Estimated by a model fitted to DFT

Compound, Method, Remark, Work of separation [J/m²]
Fm-3m Cu(111) on R-3 ZnTiO3(0001), surrogate r2SCAN+rVV10, this method failed a lab check: work of separation, 1.08
Fm-3m Al(110) on P212121 BaSiO3(001), surrogate r2SCAN+rVV10, this method failed a lab check: work of separation, 0.81